## tetragonal Mn4 Pd15 Pt5 Zn16 [P4/m, tetragonal]
ML-DFT-r2SCAN results
elastic constant (C33): 205 GPa

## ZrNb5Pm6 [C2221]
ML-DFT-r2SCAN results
elastic constant (C33): 96 GPa

## Gd3VCo2Ge8 [Cm]
ML-DFT-r2SCAN results
elastic constant (C33): 176 GPa

## tetragonal Au9 Cr1 Zn2 [P4/mmm, tetragonal]
ML-DFT-r2SCAN results
elastic constant (C33): 165 GPa

## orthorhombic Au1 Ga3 Rh2 Y3 [Pmm2, orthorhombic]
ML-DFT-r2SCAN results
elastic constant (C33): 143 GPa

## tetragonal Mg1 Rh4 Sb3 Zr2 [P-4m2, tetragonal]
ML-DFT-r2SCAN results
elastic constant (C33): 194 GPa

## Ba6Sr3Mg3Sb4N4 [P63/mmc]
ML-r²SCAN+rVV10 results
elastic constant (C33): 85 GPa

## tetragonal Ba1 Hf4 O13 Pb2 Ti1 [I-4, tetragonal]
ML-DFT-r2SCAN results
elastic constant (C33): 259 GPa

## monoclinic Al3 Pt2 Zr2 [C2/m, monoclinic]
ML-DFT-r2SCAN results
elastic constant (C33): 250 GPa

## MnPd6Te [P4/mmm]
ML-DFT-r2SCAN results
elastic constant (C33): 186 GPa

## tetragonal Fe2 H2 O5 Se2 Sr3 [I-4, tetragonal]
ML-DFT-r2SCAN results
elastic constant (C33): 87 GPa

## tetragonal Cu1 F6 Ge1 [P-421c, tetragonal]
ML-DFT-r2SCAN results
elastic constant (C33): 91 GPa